ML estimates for known or invented materials (not calculations):

We ran ML-r2SCAN with HSE06 band edges on an O vacancy defect in KBa4Sb3O12 (#229) (remark: further charges may be stable) and found that its ε(0/+) − Ev is 2.62 eV.